Values estimated by a neural network for real and hypothetical materials (not simulated directly).

Q: What does ML-r2SCAN give for KIr2Sb2 (I4/mmm)?
A: The predicted band gap is 0.00 eV.

Q: What does ML-r2SCAN give for Au₄AgLa₃ (P4/mmm)?
A: The predicted band gap is 0.00 eV.

Q: What does ML-r²SCAN+rVV10 give for Cs4K4Ca2P21I9 (P21212)?
A: The predicted band gap is 2.25 eV.

Task: estimate the ML-r²SCAN+rVV10 result for KRbTePbCl₂ (I4/m).
Answer: predicted band gap 1.86 eV

Task: estimate the ML-r²SCAN+rVV10 result for TmLi₂KP₂ (P3̄m1) (remark: 4f levels left out).
Answer: predicted band gap 1.01 eV

Task: estimate the ML-r2SCAN result for Zn₃PdSr₂Ge₄ (I2₁2₁2₁).
Answer: predicted band gap 0.00 eV

Task: estimate the ML-r²SCAN+rVV10 result for Hf₆Te₅Se₂S₅ (P2₁).
Answer: predicted band gap 0.20 eV

Task: estimate the ML-r2SCAN result for InAg₄Sr₂Ge₃ (Pbam).
Answer: predicted band gap 0.00 eV